None of the values below was calculated or measured; each is a machine-learned estimate of what the named method would yield. Some random noise has been added.

Going by ML-estimated HSE06, the neutral-pair binding energy (positive when the pair is more stable than its separate neutral parts) for the Pt interstitial as a nearest neighbour of an interstitial Pd atom in Ge (Fd-3m) should be 1.3 eV.
The predicted pair binding strength (energy by which the neutral pair lies below its separate neutral constituents) for a defect pair in germanium with N substituting for Ge next to one B atom in an interstitial position, using ML-estimated HSE06, is about 3.9 eV.
We report the ML-estimated HSE06 binding energy for SiGe, ordered as zinc blende (the real alloy is random) containing an interstitial Ta atom and interstitial Ni as nearest neighbours (remark: all defects neutral) as 0.9 eV.
Note that the ML-estimated HSE06 binding energy for the La-on-Ge substitution immediately neighbouring the La_Ge substitutional defect in SiGe, ordered as zinc blende (the real alloy is random) (remark: all defects neutral) is 1.30 eV.
The predicted pair binding energy (neutral charge states, negative if unbound) for the 1NN complex of a single Ge vacancy with the Se_Si substitutional defect in SiGe (F-43m), using ML-estimated HSE06, is 1.87 eV.
Modelling the C_i defect held at a vacant site bordered by four Al in substitutional positions in germanium with ML-estimated HSE06, one finds that the sequential binding energy (energy with which the preformed neutral cluster holds one further neutral interstitial) is 6.3 eV.
Q: What is the ML-estimated HSE06 sequential binding energy (energy with which the preformed neutral cluster holds one further neutral interstitial) for Ge (Fd-3m) containing the S interstitial attached to a complex of one vacancy and two N on adjoining lattice sites? A: about 4.0 eV.
Density functional theory with ML-estimated HSE06 puts the binding energy (neutral pair relative to its separate neutral parts, positive if bound) for the Co-on-Ge substitution with the Ni-on-Si substitution as its nearest neighbour in SiGe, ordered as zinc blende (the real alloy is random) at 0.69 eV.
Based on ML-estimated HSE06, the pair stabilization energy (energy saved by combining two neutral defects into a neutral complex) for the Hf_Ge substitutional defect in the first coordination shell of interstitial Ag in SiGe, ordered as zinc blende (the real alloy is random) is estimated at about 2.22 eV.
System: Sc at a site normally held by Ge adjacent to the C_i defect in SiGe; functional: ML-estimated HSE06; complex binding energy (sum of the two neutral formation energies minus that of the neutral pair): 2.44 eV.
The ML-estimated HSE06 result for the neutral-state binding energy of the nearest-neighbour configuration of substitutional Sr and Au on a host lattice site in silicon is 1.80 eV.
[ML-estimated HSE06] The pair binding energy (energy of the isolated neutral defects minus that of the neutral pair) for substitutional In immediately neighbouring Cl at an interstitial site in germanium is 0.66 eV.
Result for interstitial Ta in the first coordination shell of a single C interstitial in Ge, ML-estimated HSE06 level, binding energy (cost of moving the two defects far apart, all species neutral): 2.37 eV.
